Estimated by a model fitted to DFT

{"formula": "BeO", "case": "Cu atom at an interstitial site in the +2 charge state, wurtzite", "xc": "estimated r2SCAN", "migration barrier [eV]": 0.88}
{"formula": "SiC", "case": "+1 state of diffusing Nb interstitials, 4H", "xc": "ML-HSE06", "migration energy [eV]": 2.8}
{"formula": "bulk 2H-MoS2", "case": "I_S-N_S complex", "xc": "ML-predicted HSE06", "binding energy at E_F = the valence band's top [eV]": 0.32}
{"formula": "orthorhombic YF3", "case": "Sn_i [+4]", "xc": "ML-predicted r2SCAN", "migration barrier [eV]": 2.18}
{"formula": "bixbyite Sc2O3", "case": "Zn on Sc's site next to interstitial Co", "xc": "ML-estimated HSE06", "remark": "shallow levels aren't counted", "ε(+3/+2) referenced to the valence band edge [eV]": 0.15}
{"formula": "GaN (gallium nitride)", "case": "vanadium at an interstitial site paired with S replacing N", "xc": "ML-HSE06 hybrid DFT", "binding energy (positive if they attract) (between neutral defects) [eV]": 0.2}
{"formula": "α-quartz SiO2", "case": "Fe interstitial next to a Na atom at an interstitial site", "xc": "ML-HSE06", "remark": "shallow levels aren't counted", "transition level for +3/+2 relative to the VBM [eV]": 0.73}
{"formula": "Nb", "sg": "Im-3m", "case": "vacancy-mediated B_Nb (V_Nb partner), bcc", "xc": "surrogate r2SCAN", "migration barrier [eV]": 1.16}
{"formula": "BN", "sg": "F-43m", "case": "chlorine replacing a nitrogen atom next to oxygen on the nitrogen site", "xc": "estimated HSE06", "energy released by the reaction Cl_N(+2) + O_N(+1) → Cl_N–O_N(+3) [eV]": -1.5}
{"formula": "AlN", "sg": "P63mc", "case": "He in interstitial configuration carrying total charge +2, wurtzite", "xc": "estimated r2SCAN", "energy barrier for diffusion (excluding formation) [eV]": 1.75}
{"formula": "MgO", "case": "Mg-site Sr with an adjacent Mg vacancy with charge -2, rock-salt", "xc": "ML-r2SCAN", "diffusion barrier [eV]": 2.37}
{"formula": "CaF2", "sg": "Fm-3m", "case": "mobile interstitial Mo carrying total charge +4, fluorite-type", "xc": "ML-estimated r2SCAN", "migration enthalpy [eV]": 2.49}
{"formula": "cuprite Cu2O", "case": "interstitially diffusing Hf in charge state +3", "xc": "surrogate r2SCAN", "migration enthalpy [eV]": 0.83}
{"formula": "cubic diamond (C)", "case": "nearest-neighbor pair of a Mn_i interstitial and palladium at a carbon site", "xc": "ML-predicted HSE06", "binding energy for all-neutral constituents [eV]": 5.33}
{"formula": "Mo", "sg": "Im-3m", "case": "I migration by the vacancy mechanism, bcc, on Mo's site, paired with a vacancy of Mo", "xc": "ML-predicted r2SCAN", "migration barrier [eV]": 1.65}
{"formula": "zinc-blende GaAs", "case": "complex of Na at a Ga site and a K interstitial", "xc": "surrogate HSE06", "binding energy associated with Na_Ga(-2) + K_i(+1) → Na_Ga–K_i(-1) [eV]": 0.82}